Machine-learning estimates, not calculations

Within ML-predicted r2SCAN+rVV10, Fm-3m Ir(100) on Pm-3m ZrRu(100) is found to have a work of separation of 6 J/m².
Pnma Ca2Ge(001) on Pna21 BeSiN2(010) was studied in ML-predicted r2SCAN+rVV10, where its work of separation equals 1.4 J/m².
Within ML-predicted r2SCAN+rVV10, an A15 Nb3Au(111)/bcc potassium(111) stack is found to have a work of separation of 1.1 J/m².
a cubic LaPt2(111)/fcc gold(100) stack was studied in ML-predicted r2SCAN+rVV10, where its work of separation equals 2.8 J/m².
a MAX-phase V2GaC(0001)/cubic Cu3Au(100) stack was studied in ML-predicted r2SCAN+rVV10, where its work of separation equals 4.4 J/m².
Within ML-predicted r2SCAN+rVV10, a bcc potassium(110)/rhombohedral diyttrium carbide (10-14) stack is found to have a work of separation of 0.5 J/m².
a hexagonal SrAg5(11-21)/monoclinic zinc pyrovanadate (110) stack was studied in ML-predicted r2SCAN+rVV10 (remark: this method failed a lab check: work of separation), where its work of separation equals 1.1 J/m².
Within ML-predicted r2SCAN+rVV10, scandium(0001) on a lithium phosphate (010) substrate (remark: this method failed a lab check: a work of adhesion's change between two substrates) is found to have a work of separation of 0.9 J/m².
Within ML-predicted r2SCAN+rVV10, a rhombohedral scandium chloride (0001)/orthorhombic gold(III) oxide (100) stack is found to have a work of separation of 0.3 J/m².
a cubic cobalt disilicide (111)/monoclinic PbTi3O7(001) stack was studied in ML-predicted r2SCAN+rVV10 (remark: this method failed a lab check: work of separation), where its work of separation equals 1.7 J/m².
a hexagonal niobium nitride (10-11)/hexagonal molybdenum mononitride (10-11) stack was studied in ML-predicted r2SCAN+rVV10, where its work of separation equals 5.5 J/m².
Within ML-predicted r2SCAN+rVV10, a CsCl-type YbIn(111)/C15 LuIr2(111) stack is found to have a work of separation of 3.3 J/m².